Estimates, from a fitted model

# ML-estimated heat of formation [eV/atom]; ML-estimated bulk modulus [GPa]; ML-estimated highest zone-center phonon frequency [cm⁻¹]; ML-estimated characteristic Debye temperature [kelvin]; ML-estimated mean atomic volume [Å³/atom]
Zr4O = -1.25, 128, 427, 310, 18.84
WCuTl3Ho3S10 = -1.25, 44.6, 407, 200, 23.9
ZrCa3Te5 = -1.54, 35.0, 236, 207, 31.1
MgO2 = -2.08, 151, 889, 816, 9.47
Eu4P2O = -1.87, 58, 306, 252, 25.4
Pt3ScLi = -0.88, 166, 336, 272, 15.52
EuCe5 = -0.04, 16.7, 161, 126, 37.6
Al12SrO19 (space group P6_3/mmc, hexagonal) = -3.48, 206, 901, 841, 9.30
Ga6Mn2Li2O17 = -1.89, 89, 908, 450, 11.60
HgGa2K2I10 = -0.84, 11.6, 228, 104, 41.8
Ga3F8 = -2.96, 31.9, 667, 430, 11.85
LiClO3 (space group P2_1/m, monoclinic) = -0.78, 26.3, 1010, 346, 12.78
LuBr3 = -2.12, 17.7, 209, 136, 33.2
NiSm2CsSBr7 = -1.82, 19.1, 298, 143, 31.1
AlRh3 = -0.52, 222, 297, 380, 13.70
Cs8Nb6O19 = -2.65, 34.5, 863, 216, 20.9